# A fitted model's guesses for real and hypothetical materials

We ran ML-r²SCAN+rVV10 on a-Se<sub>0.6</sub>Ag<sub>0.4</sub> (remark: a learned potential made the glass) and found that its formation energy is 0.0 eV/atom. When MoTi<sub>8</sub>Mg<sub>2</sub>N<sub>10</sub> (Immm) is calculated with ML-r²SCAN+rVV10, the plasma frequency is 4.2 eV. We ran ML-r2SCAN on a (001) slab of RhAg<sub>2</sub>Te (Pnma) and found that its surface energy is 0.6 J/m². When a (01-12) slab of Mg<sub>2</sub>Ni (P-3m1) is calculated with ML-r2SCAN, the work function is 3.7 eV. We ran ML-r²SCAN+rVV10 with HSE06 band edges on single-layer SnSe<sub>2</sub> contacted by Ag (111) (remark: this method failed a lab check) and found that its electron barrier is 0.0 eV. We ran ML-r²SCAN with hybrid band edges on an a-AlErO<sub>3</sub> gate dielectric on Si (remark: a learned potential made the glass; this method failed a lab check; 4f levels left out) and found that its electron barrier is 1.7 eV. We ran ML-HSE06 on a (101) slab of InCa<sub>3</sub>As<sub>3</sub> (Pnma) (from the bulk band edges) and found that its ionization energy is 3.2 eV. We ran ML-r2SCAN on MgBeO2 (P41212) and found that its hole mass is 2.8 m_e. When RbNi2N7O6 (P-1) is calculated with ML-r2SCAN (remark: without LO-TO splitting), the highest zone-center phonon is 1997 cm⁻¹. We ran ML-r²SCAN with HSE06 band edges on Mg on Si's site in BaSi7N10 (Pc) (in the growth that favours it most) (remark: further charges may be stable) and found that its formation energy with Fermi level in mid gap is 2.1 eV. When Mo<sub>7</sub>TaHf<sub>4</sub> (R-3m) is calculated with ML-r2SCAN, the bulk modulus is 199 GPa. When a single Ca ↔ Ge site swap in Ca<sub>6</sub>Ge<sub>2</sub>Au<sub>3</sub> (R3m) (charge: 0) is calculated with ML-r2SCAN, the energy to exchange two nearby atoms is 2.2 eV. We ran ML-r²SCAN with HSE06 band edges on Ca on the Ga site (CaGa) in GaCa<sub>2</sub>SrAsP<sub>2</sub> (Pnma) (remark: further charges may be stable) and found that its transition level above valence band (0/-1) is 0.0 eV. When Zr<sub>2</sub>YN<sub>3</sub> (P-3m1) is calculated with ML-PBEsol + SOC, the phonon-limited resistivity at 300 K is 15 μΩ cm. We ran an ML model of a learned potential on a-SiTaMgO<sub>x</sub>N<sub>y</sub> (Si:Ta:Mg = 80:15:5, O:N = 61:39) and found that its density is 3.6 g/cm³. We ran ML-r²SCAN+rVV10 with HSE06 band edges on Pm-3m LaMg(100) on Fm-3m ThO2(111) (remark: this method failed a lab check) and found that its electron barrier is 1.1 eV.